These notes report only estimates from a machine-learned model of what the named methods would give, not calculations or measurements. Some random noise has been added.

The minimum segregation energy (interface minus semiconductor interior, at the most favourable site) that surrogate r2SCAN assigns to the YGe/Si(111) interface with a single Mo interstitial (remark: an idealized interface) is -0.9 eV.
Based on surrogate r2SCAN, the minimum segregation energy (interface minus semiconductor interior, at the most favourable site) for one P atom in place of a host Si atom in the interfacial region of BaSi/Si(001) (remark: an idealized interface) is estimated at -2.04 eV.
For the Ta(110)/N-ended ε-Fe2N-type Ta2N(-12-11) junction incorporating a sheet density of 9.8e14 O atoms per cm² (remark: this method has passed no lab check, and failed one on pairs that react), we find the surrogate r2SCAN+rVV10 interfacial work of separation to be about 2.24 J/m2.
Surrogate HSE06 predicts the incremental interstitial binding energy for interstitial Cr trapped by the dopant-decorated vacancy BiV in silicon (remark: all defects neutral) to be 2.4 eV.
The surrogate r2SCAN value of the relaxed work of separation (cost per unit area of detaching the film, with the impurity on the more favourable face) for a film of La(001) on A-type sesquioxide-type La2O3(0001) with 7.5 atoms/nm² of B at the interface (remark: not checked against measurements) is 1.01 J/m².
For the nearest-neighbour pair of Ga on the Si sublattice and Ga substituting for Si in SiGe, ordered as zinc blende (the real alloy is random), the surrogate HSE06 pair dissociation energy (energy needed to split the neutral pair into isolated neutral defects) is about 0.35 eV.
Estimated interfacial work of separation for the Cu(111)/Sc-ended ScB2(0001) (aluminium diboride structure) boundary decorated with C at a dose of 2.6e14 cm^-2 (remark: this method has passed no lab check, and failed one on pairs that react) (surrogate r2SCAN+rVV10): 3.7 J/m2.
In surrogate r2SCAN+rVV10, the work of separation associated with Cd(0001) bonded to Al-ended AlB2(0001) (aluminium diboride structure) with a sheet density of 7.4e14 N atoms per cm² in between (remark: this method has passed no lab check, and failed one on pairs that react) is 0.7 J/m².
Method: surrogate HSE06; property: binding energy (drop in energy from two distant neutral defects to one neutral pair); structure: the nearest-neighbour pair of the Nb_Ti substitutional defect and substitutional As on the Ti site in anatase TiO2; value: 0.2 eV.
Turning to the In-on-Si substitution and the S interstitial in adjacent positions in the silicon lattice, the surrogate HSE06 neutral-pair binding energy (positive when the pair is more stable than its separate neutral parts) amounts to 0.4 eV.
The table lists the surrogate HSE06 defect-pair binding energy (all species neutral, positive for attraction) for a complex of B at a site normally held by Ga and interstitial Sc at nearest-neighbour separation in GaP as 0.4 eV.
